Surrogate-model predictions

The Be_Si-Cr_i pair in 4H-SiC was studied in estimated HSE06, where its binding energy of the 0 complex equals 3.19 eV.
Within estimated HSE06, a complex of a Co interstitial and a Li interstitial in ferroelectric orthorhombic HfO2 is found to have a reaction energy gain for Co_i(0) + Li_i(+1) → Co_i–Li_i(+1) of 0.15 eV.
Within estimated HSE06, Ba on Ga's site next to Ge on Ga's site in wurtzite GaN is found to have a neutral-state association energy of 2.81 eV.
Zr on the Al site beside a Ti atom occupying an Al site in theta-Al2O3 (space group C2/m) was studied in ML-estimated HSE06, where its binding energy for all-neutral constituents equals 0.75 eV.
Cl on N's site next to a vacancy of Al in wurtzite AlN was studied in surrogate HSE06, where its stabilization energy of the pair in Cl_N(+2) + v_Al(-1) → Cl_N–v_Al(+1) equals 3.56 eV.
The As_Zr-Ge_Zr complex in monoclinic ZrO2 was studied in ML-HSE06, where its binding energy (positive if they attract) (As_Zr(+1) + Ge_Zr(+1) → As_Zr–Ge_Zr(+2)) equals 0.37 eV.